Neural-network predictions for materials that may not exist.

We ran ML-r2SCAN on ordered LiAl0.5Ga0.5Sn in P-1, triclinic and found that its bulk modulus is 45.1 GPa.
When ordered TaW0.75Mo0.25 in Pmmm, orthorhombic is calculated with ML-r2SCAN, the energy of formation is -0.11 eV/atom.
We ran ML-r2SCAN on Al1 Li3 Pd4 in P4/mmm, tetragonal and found that its energy of formation is -0.62 eV/atom.
When the MgS0.8125Te0.1875/Hg0.125Cd0.875S0.6875Se0.3125 heterojunction (substrate: InP(001)) is calculated with ML-HSE06+SOC (remark: this method failed a lab check), the hole barrier from the first layer into the second is -0.13 eV.
We ran ML-r2SCAN on Ag2 O7 Pd2 in P-1, triclinic and found that its estimated band gap is 0.03 eV.
When Mn3 O6 W1 in R-3, rhombohedral is calculated with ML-r2SCAN+U, the mean electron mass is 1.92 m_e.
We ran ML-r2SCAN+rVV10 with HSE06 band edges on a native Te interstitial (Te_i) in S6 Sc2 Te1 Tl2 in C2/m, monoclinic (at the defect's most favorable μ limit) (remark: further charges may be stable) and found that its formation energy with Fermi level in mid gap is 1.44 eV.
We ran ML-r2SCAN on Li1 Nb1 O6 Y2 in P2_1/c, monoclinic (remark: without LO-TO splitting) and found that its top optical phonon is 737 cm-1.